ML-r2SCAN+D3 predicts that Ge₄₀Ga₁₂Se₄₀As₈ glass (remark: a learned potential made the glass) has a ΔE_form of -0.2 eV per atom.
ML-r²SCAN predicts that Ta₂BN (P4/mmm, #123) has a bulk resistivity at room temperature of 19 μΩ-cm.